Predictions of a model fitted to DFT for known or invented materials:

We ran ML-r2SCAN+rVV10 on the MoS2 monolayer/Pt(111) interface and found that its rigid work of separation is 1.22 J m-2. We ran ML-DFT-HSE06 on amorphous Si52Y26Ta22 oxide (remark: a learned potential made the glass) and found that its predicted electronic gap counting tail states is 5.24 eV. We ran ML-DFT-r2SCAN on a dilute Ga solute in Pd (space group Fm-3m) and found that its solution energy relative to the elemental solute is -2.02 eV. We ran ML-r2SCAN+rVV10 on ordered Cs1.5Rb1.5SnF7 (space group P2_12_12_1, orthorhombic) and found that its predicted bandgap is 5.96 eV.